Estimated by a model fitted to DFT

Hf₂Ge(101) (I4/mcm) deposited on RbDyO₂(101̄1) (R3̄m) / ML-predicted r²SCAN+rVV10 (remark: this method failed a lab check: work of separation) / work of separation per unit area: 1.24 J m⁻²
ScPt₃(110) (Pm3̄m) deposited on Cu₆Sn₅(001) (C2/c) / ML-predicted r²SCAN+rVV10 / work of separation per unit area: 3.39 J m⁻²
TiAlN₂(001) (P4/mmm) [rock salt (100)] deposited on ZrO₂(110) (P2₁/c) / ML-predicted r²SCAN+rVV10 (remark: this method failed a lab check: work of separation) / work of separation per unit area: 2.04 J m⁻²
CuAl(001) (C2/m) deposited on NiSb(101̄0) (P6₃/mmc) / ML-predicted r²SCAN+rVV10 / work of separation per unit area: 1.84 J m⁻²
SrRuO₃(100) (Pnma) deposited on GaAs(110) (F4̄3m) / ML-predicted r²SCAN+rVV10 (remark: this method failed a lab check: work of separation) / work of separation per unit area: 1.59 J m⁻²
Zr(101̄1) (P6₃/mmc) deposited on ZrC(100) (Fm3̄m) / ML-predicted r²SCAN+rVV10 / work of separation per unit area: 3.05 J m⁻²
MoO₂(010) (P2₁/c) deposited on IrF₃(0001) (R3̄c) / ML-predicted r²SCAN+rVV10 (remark: this method failed a lab check: work of separation) / work of separation per unit area: 1.5 J m⁻²
TaSe₃(001) (P2₁/m) deposited on PrH₂(111) (Fm3̄m) / ML-predicted r²SCAN+rVV10 / work of separation per unit area: 1.48 J m⁻²
Ni₃B(011) (Pnma) deposited on ThNi₂(101̄1) (P6/mmm) / ML-predicted r²SCAN+rVV10 / work of separation per unit area: 3.91 J m⁻²
TbAs(100) (Fm3̄m) deposited on Ti(101̄0) (P6₃/mmc) / ML-predicted r²SCAN+rVV10 / work of separation per unit area: 2.62 J m⁻²
Pt₃Si(110) (C2/m) deposited on BaAg₅(101̄0) (P6/mmm) / ML-predicted r²SCAN+rVV10 / work of separation per unit area: 2.38 J m⁻²
CoO(100) (Fm3̄m) deposited on SiSe₂(110) (Ibam) / ML-predicted r²SCAN+rVV10 / work of separation per unit area: 0.45 J m⁻²
Ti-terminated Ti₅Si₃(0001)/Pd(001) interface / ML-predicted r²SCAN+rVV10 (remark: this method has passed no lab check, and failed one on pairs that react) / interface separation energy: 4.89 J m⁻²
LaRu₂(111) (Fd3̄m) deposited on GaPO₄(0001) (P3₁21) / ML-predicted r²SCAN+rVV10 (remark: this method failed a lab check: work of separation) / work of separation per unit area: 3.26 J m⁻²
Sn(101) (I4₁/amd) deposited on Si(111) (Fd3̄m) / ML-predicted r²SCAN+rVV10 (remark: this method failed a lab check: work of separation) / work of separation per unit area: 2.04 J m⁻²
GaP(111)B (F4̄3m) deposited on Cs₂TeCl₆(111) (Fm3̄m) / ML-predicted r²SCAN+rVV10 / work of separation per unit area: 0.45 J m⁻²
P42/nmc HfO2(001) on Pnma Sr3GeO(010) / ML-predicted r²SCAN+rVV10 / work of separation per unit area: 1.48 J m⁻²
V₃Sb(100) (Pm3̄n) deposited on ZnWO₄(010) (P2/c) / ML-predicted r²SCAN+rVV10 (remark: this method failed a lab check: work of separation) / work of separation per unit area: 1.94 J m⁻²
Pt(100) (Fm3̄m) deposited on NiS(101̄1) (R3m) / ML-predicted r²SCAN+rVV10 / work of separation per unit area: 2.72 J m⁻²
DyH₂(111) (Fm3̄m) deposited on BaSe₃(100) (P4̄2₁m) / ML-predicted r²SCAN+rVV10 (remark: this method failed a lab check: work of separation) / work of separation per unit area: 1.52 J m⁻²
Ag₃Sn(100) (Pmmn) deposited on V₃Ge(111) (Pm3̄n) / ML-predicted r²SCAN+rVV10 / work of separation per unit area: 2.71 J m⁻²
P21/c MoO2(10-1) on Fddd TiSi2(010) / ML-predicted r²SCAN+rVV10 / work of separation per unit area: 2.17 J m⁻²
Mo(100) (Im3̄m) deposited on LaAsTe(001) (Pnma) / ML-predicted r²SCAN+rVV10 (remark: this method failed a lab check: work of separation) / work of separation per unit area: 2.21 J m⁻²
Re(0001) (P6₃/mmc) deposited on BeO(0001)A (P6₃mc) / ML-predicted r²SCAN+rVV10 (remark: this method failed a lab check: work of separation) / work of separation per unit area: 2.15 J m⁻²